ML estimates for possibly hypothetical materials

Calculations on KNiN₄HS₂Ge₂ (P1̄) with ML-r2SCAN+rVV10 yield a net magnetic moment of 0.00 μB per atom.